Estimated by a model fitted to DFT

When H at an interstitial site adjacent to substitutional Be on the Hf site in HfO$_{2}$ (space group #29) is calculated with surrogate HSE06, the complex binding energy for Fermi level at the host's own trapped hole's level (positive if bound) is 0.81 eV.